- Cu(HSO3)2 (space group Pm): ML-r²SCAN+rVV10 (remark: without LO-TO splitting) highest phonon wavenumber at q = 0 (without LO–TO splitting) 3355 cm-1